Estimates, from a fitted model

pretty sure the ML-estimated C44 of Mg0.66Cd0.34 is 12.3 gigapascals
Table 1. Selected properties of cubic cobalt monocarbide (CoC) (P2_13, cubic). ML-estimated elastic constant c44: 132 GPa
The ML-estimated stiffness coefficient C44 associated with Mg0.1Ni0.9Sc2O4 is 107 gigapascals.
The tabulated ML-estimated elastic constant c44 of Y4Ga6FeGe6 is 53 GPa.
Example 2.3. Rb3NaCr2O8 has an ML-estimated C44 of 14 GPa.
In what follows, the ML-estimated C44 of Mo3Sb5.9Te1.1 is taken as 74 GPa.